## Ge-Se-As-S glass (24 at.% Se, 23 at.% As and 10 at.% S, balance Ge)
ML-r2SCAN+D3 results
remark: a learned potential made the glass
formation energy: 0.0 eV/atom

## S-Ga-Te-Si glass (31 at.% Ga, 20 at.% Te and 11 at.% Si, balance S)
ML-r2SCAN+D3 results
remark: a learned potential made the glass
formation energy: -0.5 eV/atom